Source of all values: a machine-learned model estimating the named method's output, not calculations or measurements. Some random noise has been added.

For S substituting for Si at the Si(100) face beneath a layer of RhGe (MnP type) (remark: an idealized interface), the ML-estimated r2SCAN meta-GGA interface segregation energy (lowest-energy interface site minus semiconductor bulk site) is -1.9 eV.
ML-estimated r2SCAN meta-GGA interface segregation energy (lowest-energy interface site minus semiconductor bulk site) for the Sc₃Si₅/SiGe(110) heterointerface hosting one vanadium atom in an interstitial position (remark: an idealized interface): about -2.2 eV.
Note on an interstitial Mo atom located at the Si(100)/Ca₅Ge₃ (relaxed from COD 1525750) boundary (remark: an idealized interface): best-site segregation energy (interface minus semiconductor interior) with ML-estimated r2SCAN meta-GGA is -1.67 eV.
Note that the ML-estimated r2SCAN meta-GGA segregation energy (best interface site versus semiconductor bulk, negative values favour pile-up) for a single Pd interstitial at the plane of contact between Rh₂Ge and SiGe(100) (remark: an idealized interface) is -2.1 eV.
When Se on the Si sublattice at the buried interface of Hf₅Si₃-covered SiGe(110) (remark: an idealized interface) is treated with ML-estimated r2SCAN meta-GGA, the interface segregation energy (lowest-energy interface site minus semiconductor bulk site) is -2.60 eV.
System: a single Sc interstitial placed at the ZrGe₂-on-SiGe(110) interface (remark: an idealized interface); functional: ML-estimated r2SCAN meta-GGA; segregation energy per atom (most stable interface position minus a position inside the semiconductor): -2.03 eV.
What does ML-estimated r2SCAN meta-GGA give for the segregation energy per dopant atom of substitutional Al on the Ge site at the Ge(111) face beneath a layer of Zr₃Si₂ (remark: an idealized interface)? -0.62 eV.
With the ML-estimated r2SCAN meta-GGA functional, the interface segregation energy (lowest-energy interface site minus semiconductor bulk site) for Zn on the Si sublattice at the ZrGa/Si(110) interface (remark: an idealized interface) works out to about -1.93 eV.
